These calculated values have been blurred a little, so none is exact.

Applied to a Sc-on-Hf substitution neighboring a Ti-on-Hf substitution (Sc_Hf–Ti_Hf) in monoclinic HfO₂ (P2₁/c, monoclinic), approximate PBE0 gives the Eb for Sc_Hf (q = -1) + Ti_Hf (q = -2) ⇌ (Sc_Hf–Ti_Hf) (q = -3) (energy released on pairing) as -0.5 eV.
Note that the approximate HSE Eb for V_O (q = -2) + V_O (q = -2) ⇌ (V_O–V_O) (q = -4) (energy released on pairing) for a vacancy of O next to a vacancy of O in HfSiO4 (I41/amd) is about -0.19 eV.
Estimated Eb for F_O (q = +1) + W_Hf (q = -3) ⇌ (F_O–W_Hf) (q = -2) (energy released on pairing) for a F-on-O substitution neighboring a W-on-Hf substitution (F_O–W_Hf) in hafnium zirconium oxide (HfZrO₄) (Pc, monoclinic, chemically ordered alloy) (remark: some electrons of F_O–W_Hf(-2) may be the host's own; some electrons of W_Hf(-3) may be the host's own) (approximate r²SCAN): about 0.37 eV.
The short answer is that the approximate PBE0 Eb for Al_Zr (q = -1) + Ta_Hf (q = -2) ⇌ (Al_Zr–Ta_Hf) (q = -3) (energy released on pairing) for Al on Zr's site next to Ta on Hf's site in HfZrO4 (Pc, an ordered alloy) (remark: some electrons of Al_Zr–Ta_Hf(-3) may be the host's own) is -0.19 eV.
The approximate HSE result for the Eb for EF at midgap (energy released on pairing) of a S-on-C substitution neighboring an O interstitial (S_C–Oᵢ) in 4H-SiC is about 0.05 eV.
In this work, the Eb for EF at the CBM (energy released on pairing) for a Ge-on-Ga substitution neighboring a Zr-on-Ga substitution (Ge_Ga–Zr_Ga) in β-Ga₂O₃ (C2/m, monoclinic) at the approximate HSE level is -0.48 eV.
Next is a Cl-on-O substitution neighboring an O vacancy (Cl_O–V_O) in zinc oxide (ZnO), where approximate r²SCAN puts the Eb for Cl_O (q = +1) + V_O (q = +2) ⇌ (Cl_O–V_O) (q = +3) (energy released on pairing) at -0.80 eV.
For a La-on-Zr substitution neighboring a F interstitial (La_Zr–Fᵢ) in monoclinic ZrO₂ (P2₁/c, monoclinic) (remark: F_i can rearrange into a lower defect), approximate r²SCAN gives the Eb for La_Zr (q = -1) + Fᵢ (q = -1) ⇌ (La_Zr–Fᵢ) (q = -2) (energy released on pairing) as 0.94 eV.
Note that the approximate r²SCAN Eb for N_O (q = +5) + Nb_Zr (q = +1) ⇌ (N_O–Nb_Zr) (q = +6) (energy released on pairing) for a N-on-O substitution neighboring a Nb-on-Zr substitution (N_O–Nb_Zr) in monoclinic ZrO₂ (P2₁/c, monoclinic) (remark: N_O–Nb_Zr(+6) may not be converged) is -0.65 eV.
The table lists the approximate r²SCAN Eb for Mg_In (q = -1) + O_P (q = +1) ⇌ (Mg_In–O_P) (q = 0) (energy released on pairing) for a Mg-on-In substitution neighboring an O-on-P substitution (Mg_In–O_P) in indium phosphide (InP) as about 0.90 eV.
Note on Mg on Al's site next to interstitial H in rhombohedral LaAlO3 (R-3c): Eb for Mg_Al (q = 0) + Hᵢ (q = +1) ⇌ (Mg_Al–Hᵢ) (q = +1) (energy released on pairing) with approximate HSE is 0.62 eV.
Question: For a Ba-on-Hf substitution neighboring a Nb-on-Hf substitution (Ba_Hf–Nb_Hf) in monoclinic HfO₂ (remark: the host may rearrange around Ba_Hf–Nb_Hf(+2); a lower state of Ba_Hf–Nb_Hf(+2) may be missing; the host may rearrange around Ba_Hf(+1); a lower state of Ba_Hf(+1) may be missing), what is the Eb for Fermi level at the host's own trapped hole's level (energy released on pairing) in approximate HSE? Answer: 0.5 eV.
[approximate HSE] The Eb for Ti_Si (q = 0) + V_N (q = +3) ⇌ (Ti_Si–V_N) (q = +3) (energy released on pairing) for a Ti-on-Si substitution neighboring a N vacancy (Ti_Si–V_N) in beta-Si₃N₄ is 0.43 eV.
Property: Eb for EF at midgap (energy released on pairing); system: Si on La's site next to interstitial O in hexagonal La2O3 (P-3m1); approximate HSE value: about 1.26 eV.
Going by approximate HSE, the Eb for EF at the CBM (energy released on pairing) for Nb on Hf's site next to Sn on Hf's site in monoclinic HfO2 (P21/c) should be about -0.48 eV.
If you need the Eb for V_Si (q = 0) + V_Si (q = 0) ⇌ (V_Si–V_Si) (q = 0) (energy released on pairing) for the divacancy (V_Si–V_Si) in Si, approximate r²SCAN gives about 2.6 eV.
Our approximate r²SCAN estimate of the Eb for Oᵢ (q = -2) + Oᵢ (q = 0) ⇌ (Oᵢ–Oᵢ) (q = -2) (energy released on pairing) for an O self-interstitial neighboring an O self-interstitial (Oᵢ–Oᵢ) in C-type Y₂O₃ is about 0.3 eV.
